{"formula": "orthorhombic Cu3Mg2Te5As5", "sg": "No. 60", "case": "(100) face", "xc": "an ML model of the study of adsorption in HSE06+D4 (starting from r2SCAN's structures)", "adsorption energy of O by HSE06+D4 [eV]": 0.81}
{"formula": "tetragonal Zn2GeSiAs4", "sg": "No. 82", "case": "Ge_Si–Si_Ge double antisite, charge: 0", "xc": "ML-r2SCAN+rVV10", "energy to exchange two nearby atoms [eV]": 0.01}
{"formula": "β-Al0.5In0.25Ga1.25O3/β-AlGaO3 interface, (−201) orientation, at the in-plane lattice constant of β-Al0.75In0.5Ga0.75O3", "xc": "an ML model of a dielectric-dependent hybrid with spin–orbit coupling", "remark": "this method failed a lab check", "hole barrier from the first layer into the second [eV]": 0.28}
{"formula": "orthorhombic WO2Cl2", "sg": "No. 62", "xc": "ML-HSE06", "estimated band gap [eV]": 3.40}
{"formula": "orthorhombic Ni2Co", "sg": "No. 71", "case": "(001) face", "xc": "ML-r2SCAN", "work function [eV]": 4.59}
{"formula": "tetragonal MoO5S", "sg": "No. 85", "case": "(102) face", "xc": "ML-r2SCAN", "surface energy [J/m²]": 0.63}
{"formula": "Ge/ZnS0.6875Se0.0625Te0.25 interface, (001) orientation, at the in-plane lattice constant of GaAs", "xc": "ML-HSE06 with spin–orbit coupling", "remark": "this method failed a lab check", "electron barrier from the first layer into the second [eV]": 0.15}
{"formula": "GeTeSe", "sg": "I212121", "xc": "ML-r2SCAN+rVV10", "hole mass [m_e]": 0.69}
{"formula": "Ge17H20O", "sg": "Cc", "xc": "ML-r2SCAN+rVV10", "hole mass [m_e]": 1.99}
{"formula": "single-layer HfSe2 on a Cu(110) electrode", "xc": "ML-r2SCAN+rVV10", "unrelaxed work of separation [J/m²]": 1.00}
{"formula": "cubic Al3GaN4", "sg": "No. 215", "case": "Mg on the Ga site", "xc": "ML-DD-RSH-CAM", "remark": "further charges may be stable", "transition level above valence band (0/-1) [eV]": 1.40}
{"formula": "SiGe (Ge fraction 0.59375)/ZnCdSe (Zn fraction 0.875) interface, (110) orientation, at the in-plane lattice constant of Sn", "xc": "ML-HSE06 with spin–orbit coupling", "remark": "this method failed a lab check", "hole barrier from the first layer into the second [eV]": 1.19}